Machine-learning estimates for materials that may not exist:

When Ca2Nb2O7 (No. 63) is calculated with ML-r²SCAN, the valence-band separation Ev1 − Ev2 is 0.006 eV.

When C28H12F4Fr4O2S2 (No. 2) is calculated with ML-r2SCAN+rVV10, the valence-band separation Ev1 − Ev2 is 0.080 eV.

When InBSe2 (R-3m) is calculated with ML-r²SCAN, the valence-band separation Ev1 − Ev2 is 0.465 eV.

We ran ML-r2SCAN+rVV10 on C10H12SbO2P4 (P-1) and found that its valence-band separation Ev1 − Ev2 is 0.233 eV.

We ran ML-r²SCAN on AlSc2IO8 (Cmmm) and found that its valence-band separation Ev1 − Ev2 is 0.386 eV.

When Ag2MgSnSe4 (No. 121) is calculated with ML-r2SCAN+rVV10, the valence-band separation Ev1 − Ev2 is 0.002 eV.

We ran ML-r2SCAN+rVV10 on P2H5C6SCl3O6 (No. 4) and found that its valence-band separation Ev1 − Ev2 is 0.002 eV.

When CsNa2AlO3 (No. 62) is calculated with ML-r²SCAN, the valence-band separation Ev1 − Ev2 is 0.001 eV.

We ran ML-r2SCAN+rVV10 on Sn2H2BrN3Mg (P21/c) and found that its valence-band separation Ev1 − Ev2 is 0.072 eV.

When Sr2AlGeP (No. 3) is calculated with ML-r²SCAN, the valence-band separation Ev1 − Ev2 is 0.364 eV.

We ran ML-r²SCAN on Sr2Sn (No. 62) and found that its valence-band separation Ev1 − Ev2 is 0.036 eV.

We ran ML-r2SCAN+rVV10 on C4H4Al2Br6N2 (No. 14) and found that its valence-band separation Ev1 − Ev2 is 0.002 eV.

We ran ML-r2SCAN+rVV10 on RaAg2Sb3Xe3F33 (No. 11) and found that its valence-band separation Ev1 − Ev2 is 0.001 eV.

When Sr2LaWO6 (No. 225) is calculated with ML-r²SCAN, the valence-band separation Ev1 − Ev2 is 2.130 eV.

We ran ML-r2SCAN+rVV10 on Zn7H12W18Se12O14 (P1) and found that its valence-band separation Ev1 − Ev2 is 0.049 eV.

We ran ML-r²SCAN on BaV6Pb2O18 (No. 64) and found that its valence-band separation Ev1 − Ev2 is 0.000 eV.

When C22H16N2O14 (No. 2) is calculated with ML-r2SCAN+rVV10, the valence-band separation Ev1 − Ev2 is 0.078 eV.

When C14H20N2NaCu2P (No. 9) is calculated with ML-r2SCAN+rVV10, the valence-band separation Ev1 − Ev2 is 0.002 eV.

We ran ML-r²SCAN on Ag3ReO4Se (P213) and found that its valence-band separation Ev1 − Ev2 is 0.004 eV.

We ran ML-r²SCAN on BaAc2Al2TiO9 (No. 156) and found that its valence-band separation Ev1 − Ev2 is 0.004 eV.

When Mo18H26MgN8O10S2 (No. 2) is calculated with ML-r2SCAN+rVV10, the valence-band separation Ev1 − Ev2 is 0.047 eV.

When CuPH (No. 58) is calculated with ML-r2SCAN+rVV10, the valence-band separation Ev1 − Ev2 is 0.066 eV.

We ran ML-r2SCAN+rVV10 on C8H17ClF2N3O2P (No. 2) and found that its valence-band separation Ev1 − Ev2 is 0.024 eV.

We ran ML-r²SCAN on LaScO2S (No. 99) and found that its valence-band separation Ev1 − Ev2 is 0.001 eV.

When Cs3GaAs2 (No. 14) is calculated with ML-r2SCAN+rVV10, the valence-band separation Ev1 − Ev2 is 0.001 eV.

We ran ML-r²SCAN on Cs2KNp3O12 (R-3m) and found that its valence-band separation Ev1 − Ev2 is 0.255 eV.

We ran ML-r2SCAN+rVV10 on ordered Hg0.5Cd0.5S (No. 33) and found that its valence-band separation Ev1 − Ev2 is 0.001 eV.

When TlLa2IO8 (No. 65) is calculated with ML-r²SCAN, the valence-band separation Ev1 − Ev2 is 0.092 eV.

We ran ML-r2SCAN+rVV10 on NaRbK2OCl2 (I4mm) and found that its valence-band separation Ev1 − Ev2 is 0.008 eV.

We ran ML-r²SCAN on Ca2LaGa11O20 (No. 8) and found that its valence-band separation Ev1 − Ev2 is 0.011 eV.

We ran ML-r²SCAN on Er4(Si4O10)(SO4)4 (No. 166) and found that its valence-band separation Ev1 − Ev2 is 0.002 eV.

We ran ML-r2SCAN+rVV10 on C8H12AlInIAs4S2 (No. 12) and found that its valence-band separation Ev1 − Ev2 is 0.094 eV.